All values below are estimates from a machine-learned model of what the named method would give, not calculations or measurements. Some random noise has been added.

When substitutional Fe on the Cu site in the first coordination shell of a single Cl atom replacing O in Cu2O (remark: all defects neutral) is treated with ML-predicted HSE06, the binding energy is 0.3 eV.
For reference, the ML-predicted HSE06 incremental binding energy (separate cluster and interstitial minus the combined complex, all neutral) for the Co_i defect held at a vacancy with three In on neighbouring lattice sites in Si (Fd-3m) is 1.6 eV.
Property: relaxed work of separation; system: the Au(111)/BaO-ended cubic perovskite-type BaZrO3(001) junction incorporating 0.46 ML of B (remark: this method failed a lab check: a work of adhesion's change between two substrates); ML-predicted r2SCAN+rVV10 value: 2.1 J/m².
For an interface holding 0.43 ML of N between Co(0001) and rhombohedral oxyfluoride-type YOF(0001) (remark: this method failed a lab check: a work of adhesion's change between two substrates), ML-predicted r2SCAN+rVV10 gives the relaxed separation work as 0.4 J/m².
Question: For germanium containing one Al atom in an interstitial position attached to a monovacancy with four Be substituted in its first shell, what is the interstitial binding energy (relative to the existing neutral cluster and a distant neutral interstitial, positive if bound) in ML-predicted HSE06? Answer: 2.5 eV.
[ML-predicted HSE06] The pair dissociation energy (energy needed to split the neutral pair into isolated neutral defects) for H at a site normally held by O in the first coordination shell of substitutional As on the In site in In2O3 (Ia-3) is 1.1 eV.
In the ML-predicted HSE06 description of a single Fe interstitial paired with the As_Si substitutional defect at nearest-neighbour distance in SiO2 (P3221), the neutral binding energy (referenced to the two isolated neutral defects, positive if pairing is favoured) is 2.7 eV.
In the ML-predicted r2SCAN description of an interface between WB and Si(110) containing S on a host lattice site (remark: an idealized interface), the dopant segregation energy (best interface site relative to the semiconductor interior, negative if the interface is preferred) is -2.3 eV.
The ML-predicted HSE06 number for the neutral-pair binding energy of a pair of adjacent defects in silicon comprising a single Sn atom replacing Si and a substitutional In atom is about -0.02 eV.
The neutral-interstitial binding energy that ML-predicted HSE06 assigns to germanium containing the Cr interstitial attached to a vacant site bordered by three P in substitutional positions is 3.9 eV.
The ML-predicted r2SCAN result for the relaxed adhesion energy (work per area to split the interface, minimized over which surface keeps the impurity) of Os(0001) on Pt-ended delafossite-type PtCoO2(0001) with 12.5 B atoms per square nanometre between them (remark: not checked against measurements) is 4.6 J/m2.
System: Ag(111)/baddeleyite-type HfO2(001) with 12.0 O atoms per square nanometre between film and substrate (remark: this method failed a lab check: a work of adhesion's change between two substrates); functional: ML-predicted r2SCAN+rVV10; relaxed adhesion energy (work per area to split the interface, minimized over which surface keeps the impurity): 1.3 J/m2.
With exchange and correlation described by ML-predicted r2SCAN, the relaxed adhesion energy (work per area to split the interface, minimized over which surface keeps the impurity) for a film of Ag(111) on β-YF3-type YF3(001) with 8.0e14 C atoms per square centimetre at the interface (remark: not checked against measurements) is 0.2 J/m².
When TaN-ended TaN(10-11) (tungsten carbide structure) covered first with 7.9 atoms/nm² of Cl and then with Bi(0001) (remark: this method has passed no lab check, and failed one on pairs that react) is treated with ML-predicted r2SCAN+rVV10, the film-substrate work of separation (including relaxation, with the impurity remaining on the surface where it is more stable) is 0.40 J/m².
We consider Si containing a substitutional vanadium atom and N on a host lattice site as nearest neighbours, for which the ML-predicted HSE06 pair stabilization energy (energy saved by combining two neutral defects into a neutral complex) is about 2.60 eV.
